# Machine-learning estimates for real and hypothetical materials

At the ML-DD-RSH-CAM level, Li-site Fe (Fe_Li) in Li2SrPbV2O8 (P-4) (remark: further charges may be stable) shows an E(+/0) - E_VBM of 4.68 eV.

At the ML-DFT (r2SCAN) level, amorphous SiO2/HfO2 with an oxide layer of 75% V and 25% Nb (remark: a learned potential made the glass; this method failed a lab check; the HfO2 is largely crystalline) shows a V_th shift of -0.245 V.

At the ML-r2SCAN+rVV10 level, a-ZnO-In2O3-GeO2 (molar ratio 59:20.5:20.5) (remark: a learned potential made the glass) shows an E_form of -1.68 eV atom⁻¹.

At the ML-r2SCAN+rVV10 with HSE06 band edges level, Fm-3m Ag(111) on P4/nmm NdSF(001) (remark: this method failed a lab check; 4f levels left out) shows an electron injection barrier of -0.17 eV.